Machine-learning estimates, not calculations

compound & theory & remark & result \\
\hline
Pnma Ni2Si(101) on P63/mcm Zr5Al3C(10-10) & estimated r2SCAN+rVV10 & - & interface separation energy 3.77 J/m² \\
FeNi$_3$(100) [Pm$\bar{3}$m]/PrMg$_2$(110) [Fd$\bar{3}$m] & estimated r2SCAN+rVV10 & - & interface separation energy 3.36 J/m² \\
Pbam Ru5Si3(110) on P63/mcm Hf5Ge3(10-10) & estimated r2SCAN+rVV10 & - & interface separation energy 4.7 J/m² \\
Mo$_2$GaC(0001) [P6$_3$/mmc]/SrSe(100) [Fm$\bar{3}$m] & estimated r2SCAN+rVV10 & this method failed a lab check: work of separation & interface separation energy 1.56 J/m² \\
Y$_4$C$_5$(010) [Pbam]/MgV$_2$O$_6$(001) [C2/m] & estimated r2SCAN+rVV10 & this method failed a lab check: work of separation & interface separation energy 2.65 J/m² \\
AcH$_2$(110) [Fm$\bar{3}$m]/TaSi$_2$(0001) [P6$_4$22] & estimated r2SCAN+rVV10 & - & interface separation energy 1.94 J/m² \\
Pd$_2$Si(0001) (Fe2P type) with a CoAl(110) overlayer & estimated r2SCAN+rVV10 & this method has passed no lab check, and failed one on pairs that react & work of interfacial separation per unit area 3.27 J/m² \\
Sr(001) on TaC(110) (rock salt structure) & estimated r2SCAN+rVV10 & this method has passed no lab check, and failed one on pairs that react & work of interfacial separation per unit area 2.68 J/m² \\